Estimated by a model fitted to DFT

ML-predicted r2SCAN+rVV10 run on P-3m1 Ni2In3(10-10) on P-3m1 BaMg2As2(0001) (remark: this method failed a lab check: work of separation) finished: W_sep = 1.36 J m-2